A machine-learned model estimated all of the following values to approximate the stated functional; they are not calculations or measurements. Some random noise has been added.

Within the estimated r2SCAN approximation, the relaxed adhesion energy (work per area to split the interface, minimized over which surface keeps the impurity) for a layer of NiAl(110) on a substrate of ZrC(001) (rock salt structure) with H at a coverage of 0.12 ML sandwiched between them (remark: not checked against measurements) takes the value 1.5 J/m².
Result for the Pd(001)/tugarinovite-type MoO2(100) interface after the addition of F impurities at 7.9e14 cm⁻² (remark: this method has passed no lab check, and failed one on pairs that react), estimated r2SCAN+rVV10 level, work of separation (relaxed, with the impurity staying on whichever surface gives the lower energy): about 0.8 J/m2.
Question: For the defect in silicon made by adding the Ag interstitial to the vacancy-centred As4V cluster, what is the sequential binding energy (energy with which the preformed neutral cluster holds one further neutral interstitial) in estimated HSE06? Answer: 3.06 eV.
Entry for the O monovacancy with Te occupying one O site as its nearest neighbour in rutile GeO2: estimated HSE06 pairing energy (isolated neutral defects minus neutral pair, positive if bound) = 0.9 eV.
